Estimates, from a fitted model

Columns: ML-estimated formation enthalpy [eV/atom]; ML-estimated thermal conductivity κ [W/(m K)]; ML-estimated Debye temperature θ_D [K]; ML-estimated atomic volume [Å³ per atom]
Tl2Hg: -0.02, 23.2, 76, 26.7
K2Si3: -0.13, 2.16, 300, 28.0
Ca2PBr: -1.83, 2.72, 310, 27.1
TaI5 (tantalum pentaiodide): -0.47, 0.69, 99, 38.6
Fe0.93Mn0.07: 0.02, 41.5, 450, 11.97
TiGa2: -0.44, 27.4, 430, 15.83
CeMn2: -0.13, 5.5, 240, 18.20
Nb2HgCl11: -1.28, 0.77, 160, 27.1